All results below come from a machine-learned surrogate that estimates what the named method would give; none is a calculation or measurement. Some random noise has been added.

The table lists the ML-estimated HSE06 binding energy (neutral pair relative to its separate neutral parts, positive if bound) for the Au_Si substitutional defect directly beside the Fe_i defect in SiGe, ordered as zinc blende (the real alloy is random) as 1.47 eV.
ML-estimated HSE06 predicts the neutral-pair binding energy (positive when the pair is more stable than its separate neutral parts) for a vacancy left by a missing O atom paired with Ge at a site normally held by Zr at nearest-neighbour distance in monoclinic ZrO2 to be 0.6 eV.
For reference, the ML-estimated HSE06 defect-pair binding energy (all species neutral, positive for attraction) for the product of interstitial Li falling into the Ge vacancy in quartz-type GeO2 is 4.4 eV.
With exchange and correlation described by ML-estimated HSE06, the pair binding energy (neutral charge states, negative if unbound) for one S atom in place of a host Ge atom immediately neighbouring Nb on a host lattice site in Ge is 2.02 eV.
